Approximate values: calculated results with some random noise added.

Within approximate DFT-HSE06, the interfacial interstitial energy relative to the main interface site for Si0.5Ge0.5 on Ge(001) with a substitutional N impurity (Ge or Si site) at the interface (1.55 × 10¹⁴ atoms per square centimeter) (remark: another sort of site lies lower; the alloy is an ordered stand-in) comes to about -0.99 eV.
Approximate DFT-r2SCAN energy on the substitutional site in the first atomic layer of Si relative to the main interface site for Sb in place of Ge or Si at the interface of Si0.5Ge0.5 on Si(111) (1.95×10¹⁴ per cm²) (remark: the alloy is an ordered stand-in): about -0.03 eV.
If you need the solute energy relative to the main interface site (Si site, second atomic layer on the Si side) for substitutional Te on Ge or Si sites at the Si0.5Ge0.5/Si(111) interface (1.95 × 10¹⁴ atoms per square centimeter) (remark: the alloy is an ordered stand-in), approximate DFT-r2SCAN gives about -0.03 eV.
Going by approximate DFT-r2SCAN, the energy on the substitutional site in the first atomic layer of Si relative to the main interface site for Zn substituting for Ge or Si at the Ge/Si(001) heterointerface (1.69 × 10¹⁴ atoms per square centimeter) should be 0.4 eV.
Using approximate DFT-r2SCAN, we find that the dopant energy on the As lattice site in the second AlAs atomic layer from the interface, relative to the primary interface site for N in place of As at the interface of AlAs on GaAs(001) (1.56×10¹⁴ per cm²) is 0.01 eV.
We consider Ge_Ga or Ge_In at the In0.5Ga0.5As/InP(001) interface (1.43 × 10¹⁴ atoms per square centimeter), for which the approximate DFT-r2SCAN dopant energy on the Ga lattice site in the second In0.5Ga0.5As atomic layer from the interface, relative to the primary interface site is 0.03 eV.
Approximate DFT-r2SCAN energy with respect to the main interfacial site when replacing Ge in the germanium interior for S substituting for Ge or Si at the Ge/Si(001) heterointerface (1.69 × 10¹⁴ atoms per square centimeter): 0.1 eV.
With approximate DFT-r2SCAN, the energy of the interstitial configuration in the interior of silicon, measured from the primary interface site for the hydrogen interstitial defect at the interface formed by GaP on the (001) face of silicon (1.69 × 10¹⁴ atoms per square centimeter) is 0.04 eV.
For the energy change on moving the solute from the main interface site to a substitutional site in the 6th Si atomic layer of substitutional Sn on Ge or Si sites at the Si0.5Ge0.5/Si(001) interface (1.69 × 10¹⁴ atoms per square centimeter) (remark: the alloy is an ordered stand-in), approximate DFT-r2SCAN yields about 0.06 eV.
What does approximate DFT-r2SCAN give for the dopant energy on the Ge lattice site in the second Si0.5Ge0.5 atomic layer from the interface, relative to the primary interface site of substitutional In on Ge or Si sites at the Si0.5Ge0.5/Si(111) interface (1.95 × 10¹⁴ atoms per square centimeter) (remark: the alloy is an ordered stand-in)? 0.05 eV.
[approximate DFT-r2SCAN] The energy at the substitutional site in the third Si atomic layer relative to the main interface site for Mg substituting for Ge or Si at the Ge/Si(001) heterointerface (1.69 × 10¹⁴ atoms per square centimeter) is about 0.9 eV.
In the approximate DFT-r2SCAN description of substitutional N on the As site at the In0.5Al0.5As/In0.5Ga0.5As(001) interface (1.44 × 10¹⁴ atoms per square centimeter), the E(As site, 7th In0.5Ga0.5As atomic layer) − E(main interface site) is 0.62 eV.
